Estimated by a model fitted to DFT

surrogate HSE06 gives the 1NN complex of the Nb_Hf substitutional defect with one F atom in an interstitial position in monoclinic HfO2 in P21/c a binding energy (positive if they attract) (Nb_Hf(+1) + F_i(0) → Nb_Hf–F_i(+1)) of -0.02 eV. ML-HSE06 gives Cl at a C site paired with interstitial N in 4H-SiC a charge-conserving binding energy for Cl_C(+1) + N_i(-1) → Cl_C–N_i(0) of 1.77 eV. ML-HSE06 gives Ca replacing a Si atom next to a Si vacancy in α-quartz SiO2 a binding energy when E_F lies at the valence band's top of 4.36 eV. ML-predicted HSE06 gives Si on O's site next to Ti on Al's site in alpha-Al2O3 (remark: shallow levels aren't counted) a 0/-1 level relative to the VBM of 4.21 eV. ML-r2SCAN predicts that N substituting O and migrating via a O vacancy carrying total charge 0 in hafnon, HfSiO4 has a migration energy of 3.14 eV. ML-HSE06 gives a vacancy of Si next to interstitial Fe in silicon (remark: shallow levels aren't counted) a 0/-1 thermodynamic level (from VBM) of 0.81 eV. estimated HSE06 gives Zn substituting for Zr directly beside P at a site normally held by Hf in Hf0.5Zr0.5O2 in hafnia's polar orthorhombic form, with Hf and Zr in alternate (001) planes a fixed-charge binding energy for P_Hf(+1) + Zn_Zr(-2) → P_Hf–Zn_Zr(-1) of 0.86 eV.